Surrogate-model predictions

{"compound": "P-3m1 Ta2C(0001) on I-4 Zr3Te(100)", "method": "surrogate r²SCAN+rVV10", "work of interfacial separation [J m⁻²]": 3.45}
{"compound": "film of Al(110) on Hf2S(0001)", "method": "surrogate r²SCAN+rVV10", "work of interfacial separation [J m⁻²]": 3.42}